Estimates, from a fitted model

Columns: ML-estimated Debye temperature θ_D [K]; ML-estimated volume per atom [Å³]
RbMg2SiF9 = 450 12.8
CdMgP0.72Ir5B2 = 300 13.1
Os0.17Mo0.83 = 420 15.3
VNO = 540 11.3
Be3Ge6Ga2O18 = 550 12.1
BaP2Se2 = 210 27
C2/m LaAu2(MoO4)4 = 270 15.1
CeAl2Pt5 = 250 16.5
Sb3S3O2 = 220 21
BaTaRe = 150 26
ZrDyPt = 210 22
P-3m1 Ni0.5Co0.5Te1.77 = 210 22
Zn3Si2Te6 = 180 29
Cr1.21Te0.4S1.6 = 320 18.0
Pr5Bi3 = 180 32
Im-3 SrSi12Rh4 = 460 15.4
Ca2AuAs3 = 250 23
Sb0.95N0.05 = 200 29
Ag7Sn3 = 190 19.1
YFe6Si6 = 640 12.7
Zr2.87Ni2Sn0.13 = 280 17.8
YSn2Au2 = 170 22
I4/mmm LaRu1.8Ni0.2As2 = 290 18.4
MgRh2Ti = 420 14.5